All values below are estimates from a machine-learned model of what the named method would give, not calculations or measurements. Some random noise has been added.

In the case of a cluster of one In and two Al substituted next to a vacancy in Si (Fd-3m), the total binding energy (energy released on assembling the neutral cluster from isolated neutral defects) from ML-estimated HSE06 is 4.2 eV.
For a system consisting of the Ge3V cluster in silicon after capturing the Hf interstitial, the ML-estimated HSE06 interstitial detachment energy (cost of moving the added interstitial far from the cluster, all species neutral) is 3.5 eV.
The ML-estimated HSE06 value of the neutral-pair binding energy for the 1NN complex of Sb on the Si sublattice with the Cd-on-Si substitution in silicon is about 1.8 eV.
At the ML-estimated HSE06 level, the binding energy for SiGe, ordered as zinc blende (the real alloy is random) containing the C_Ge substitutional defect and the Sc-on-Ge substitution as nearest neighbours (remark: all defects neutral) is 0.5 eV.
With exchange and correlation described by ML-estimated HSE06, the neutral-interstitial binding energy for W at an interstitial site bound to a vacancy decorated with two Bi on adjacent substitutional sites in germanium is about 2.2 eV.
Next is Fe at an interstitial site bound to a vacancy whose nearest neighbours include three Be in Si, where ML-estimated HSE06 puts the interstitial detachment energy (cost of moving the added interstitial far from the cluster, all species neutral) at about 2.0 eV.
System: a single Co interstitial with Ag at a site normally held by Si as its nearest neighbour in silicon; functional: ML-estimated HSE06; complex binding energy (sum of the two neutral formation energies minus that of the neutral pair): 1.4 eV.
The ML-estimated HSE06 functional places the complex binding energy (sum of the two neutral formation energies minus that of the neutral pair) for the Zn_i defect and Si substituting for Ge side by side in germanium at 0.40 eV.
System: the Ag-on-Ge substitution as a nearest neighbour of interstitial Hf in SiGe, ordered as zinc blende (the real alloy is random); functional: ML-estimated HSE06; pair binding strength (energy by which the neutral pair lies below its separate neutral constituents): about 2.46 eV.
Evaluating the sequential binding energy (energy with which the preformed neutral cluster holds one further neutral interstitial) for a monovacancy with one P substituted in its first shell in Ge (Fd-3m) with interstitial Cl attached with ML-estimated HSE06 gives 2.63 eV.
The table lists the ML-estimated HSE06 pairing energy (isolated neutral defects minus neutral pair, positive if bound) for a defect pair in silicon with Sc substituting for Si next to substitutional vanadium on the Si site as about 3.22 eV.
For reference, the ML-estimated HSE06 defect binding energy (pair and separate parts all uncharged, positive means bound) for the nearest-neighbour configuration of Zr at an interstitial site and an extra C atom between lattice sites in Si is 1.7 eV.
Property: total binding energy (fully separated minus clustered, neutral charge states throughout); system: the vacancy-centred PMg2V cluster in Si; ML-estimated HSE06 value: 5.5 eV.
Turning to a complex of Pt occupying one Si site and Pd at an interstitial site at nearest-neighbour separation in Si, the ML-estimated HSE06 neutral-pair binding energy amounts to about 1.4 eV.
